ML estimates (not first-principles results)

compound; space group; system; theory; remark; result
Cd1 Sc2 Sn2; #127; (210)-oriented surface; ML-DFT (r2SCAN); -; surface energy per unit area 0.9 J/m²
melt-quenched amorphous N₂₇Zr₇₃ (2.320 g/cc); -; -; ML-r²SCAN+rVV10; a learned potential made the glass; Young modulus 130 GPa
KBaBO3; C2/m; -; ML-r²SCAN+rVV10; -; hole mass 4 m₀
melt-quenched amorphous Hf₀.₆₃Zr₀.₃₇OxNy (N/(N+O) = 0.41); -; -; ML-DFT (r2SCAN); a learned potential made the glass; static k value 26
BaTb2PdO5; Pnnm; -; ML-DFT (r2SCAN); -; ΔEf -3.0 eV atom⁻¹
amorphous Co58Nb27Si15; -; -; ML-DFT (r2SCAN); a learned potential made the glass; mass per unit volume 8.3 g/cm^3
Ba3 Ir1 O9 Sc2; #164; (022̄1)-oriented surface; ML-DFT (r2SCAN); -; surface energy per unit area 1.3 J/m²
osmium in contact with zirconia; -; -; ML-DFT (r2SCAN); "a learned potential made the glass; this method failed a lab check"; effective metal work function 4.5 eV
InₓGa₁₋ₓAs (x = 0.375)/ZnS₀.₆₂₅Se₀.₀₆₂₅Te₀.₃₁₂₅, coherently strained to (001)-oriented GaAs; -; -; ML-HSE06 + spin-orbit coupling; this method failed a lab check; VBO (In₀.₃₇₅Ga₀.₆₂₅As − ZnS₀.₆₂₅Se₀.₀₆₂₅Te₀.₃₁₂₅) 0.7 eV
B2 Mn2 O7; #227; (311)-oriented surface; an ML model of the study of adsorption in HSE06 (starting from r²SCAN+rVV10's structures); -; energy of adsorption of CO from the Heyd–Scuseria–Ernzerhof (HSE06) functional -1.1 eV
CuZn(110) on KBr(110) (rock salt structure); -; -; ML-r²SCAN+rVV10 with HSE06 band edges; -; φBn 2.6 eV
KLaTa2O7; P4122; -; ML-DFT (r2SCAN); -; clamped-ion dielectric permittivity ε(∞) 4.5
calcium cyanamide (011̄2)/InGaSb₂(100) [zincblende (110)] junction; -; -; ML-r²SCAN+rVV10 with HSE06 band edges; -; VBO (CaCN₂ − InGaSb₂) -2.0 eV
Al6 Ca21 N20; #3; -; ML-DFT (r2SCAN); -; bulk elastic modulus 90 GPa
melt-quenched amorphous Si₀.₅₃Ta₀.₄₇OxNy (N/(N+O) = 0.39); -; -; an ML model of a learned potential; -; density (d) 5.2 g/cm^3
SiO₂/HfO₂ (amorphous, oxide dipole layer with Ge/Sr = 75/25); -; -; ML-DFT (r2SCAN); "a learned potential made the glass; this method failed a lab check; the HfO2 is largely crystalline"; ΔVth -0.41 V
Ni₄B₃/beryllium telluride (001); -; -; ML-DFT (r2SCAN); -; interface energy 1.5 J/m²
melt-quenched amorphous As₃₁Ga₃₈Ge₁₄S₁₇; -; -; ML-r²SCAN+rVV10; a learned potential made the glass; mass per unit volume 4.8 g/cm^3
F8 Se1 Si1; #121; -; ML-r²SCAN+rVV10; -; ΔEf -2.6 eV atom⁻¹
crystalline NbZr in contact with alumina, with 7 O/nm² at the interface; -; -; ML-DFT (r2SCAN); "a learned potential made the glass; this method failed a lab check"; effective metal work function 3.6 eV
melt-quenched amorphous Mg₀.₆Si₀.₃₁Ta₀.₀₉OxNy (N/(N+O) = 0.35); -; -; ML-DFT (r2SCAN); a learned potential made the glass; formation energy -2.2 eV atom⁻¹
Ge1 O6 Pd1 Ti1; #146; -; ML-r²SCAN+U+rVV10 and HSE06; -; static dielectric constant 22
single-layer platinum diselenide in contact with niobium disulfide; -; -; ML-r²SCAN+rVV10; -; work of adhesion W_adh for rigid separation 0.3 J/m²
Dy1 N2 Ta1; #62; (010)-oriented surface; ML-DFT (r2SCAN); -; vacuum work function 3.4 eV
Sr20AgPt8Au3; I4/mcm; -; ML-DFT-PBEsol; -; resistivity ρ at 300 K 72 μΩ cm
ordered BaSr₀.₂₅Ca₀.₇₅SbCl; #6; (010)-oriented surface; ML-DFT (r2SCAN); -; ionisation energy 3.3 eV
Al3 Ba1 La1 O7; #35; -; ML-DFT (r2SCAN); -; average electron effective mass 0.5 m₀
La6Nb3Zn6In4; P4/mmm; -; ML-DFT (r2SCAN); -; predicted VBM–CBM gap 0.0 eV
Y6Sb3TeSe2; C2/m; neutral Se vacancy, Se-rich; ML-r²SCAN+rVV10; -; defect formation enthalpy ΔHf 4.8 eV
Ba6 Ca3 Ga8 Ni4; #166; -; ML-DFT (r2SCAN); -; plasma frequency 2.0 eV
Se4 Yb5; #166; (112̄6)-oriented surface; an ML model of the study of adsorption in HSE06 (starting from r²SCAN's structures); -; F adsorption energy (HSE06) -2.9 eV
Hf₀.₈Al₀.₂O₁.₉ in contact with SiGe; -; -; ML-r²SCAN with hybrid band edges; "a learned potential made the glass; this method failed a lab check"; CBO (Hf₀.₈Al₀.₂O₁.₉ − SiGe) 2.1 eV